Predictions of a model fitted to DFT for known or invented materials

CrKF$_{7}$ [R3, rhombohedral], (11-20) surface
functional: ML-r2SCAN+rVV10
surface energy per unit area: 0.14 J/m²

BaWSeO5Cl2 [P21/c], O on Cl's site, in the growth that favours it most
functional: ML-r2SCAN with HSE06 band edges
remark: further charges may be stable
formation energy with the Fermi level at midgap: 1.35 eV

CuZn(110) on Sn-ended Zr2SnC(0001) (211 MAX structure)
functional: ML-r2SCAN+rVV10
remark: this method failed a lab check
interfacial work of separation: 2.20 J/m²

CaY4S4 [C2/m]
functional: ML-DFT (r2SCAN)
Drude plasma energy ħΩ_p: 2.88 eV

Hf2N2Se [P63/mmc], As on Se's site
functional: ML-hybrid DFT (HSE06)
remark: further charges may be stable
(−/0) CTL above the VBM: 0.40 eV

interface of CaZrO$_{3}$ with NaTa$_{0.75}$Nb$_{0.25}$O$_{3}$ (substrate: KTaO$_{3}$(001))
functional: an ML model of a dielectric-dependent hybrid+SOC
remark: this method failed a lab check
VBO (CaZrO$_{3}$ − NaTa$_{0.75}$Nb$_{0.25}$O$_{3}$): -0.41 eV

Ba$_{3}$Ge$_{2}$Se$_{2}$ [P2/c, monoclinic], (010) surface
functional: ML-DFT (r2SCAN)
E$_{vac}$ − E$_{VBM}$: 3.07 eV

Ti3Sb on AlSb(110)
functional: ML-DFT (r2SCAN)
interfacial energy: 0.59 J/m²

Hg$_{2}$Zn$_{2}$TeS$_{3}$ [Pc, monoclinic]
functional: ML-DFT (r2SCAN)
formation energy: -0.52 eV atom⁻¹

PdGaNaNF$_{9}$ [P-31c, trigonal], (10-10) surface, from the bulk band edges
functional: ML-DFT (r2SCAN)
E$_{vac}$ − E$_{VBM}$: 8.92 eV

amorphous Ti$_{27}$Ge$_{55}$Se$_{18}$ (at.%)
functional: ML-r2SCAN with HSE06's shift
remark: a learned potential made the glass; this method failed a lab check
estimated optical band gap (Tauc): 1.43 eV

Na$_{2}$CdS$_{2}$O$_{8}$ [C2/m, monoclinic]
functional: ML-DFT (r2SCAN)
r2SCAN electronic dielectric constant: 2.48

Al10Ga3Sb3 [P-62m]
functional: ML-DFT-PBEsol
G-modulus: 17.7 GPa

SnNp$_{2}$Cs$_{2}$Se$_{6}$ [C2, monoclinic]
functional: ML-r2SCAN+rVV10
estimated E$_{gap}$: 0.86 eV

SrBiO$_{3}$(011) (P2$_{1}$/c) with a Cu$_{2}$GeS$_{3}$(010) (Cc) overlayer, lattice match 2
functional: ML-r2SCAN+rVV10 with HSE06 band edges
VBO (Cu$_{2}$GeS$_{3}$ − SrBiO$_{3}$): 0.07 eV

Sm7Co28Re3B32 [Pm]
functional: ML-DFT (r2SCAN)
Drude plasma energy ħΩ_p: 1.33 eV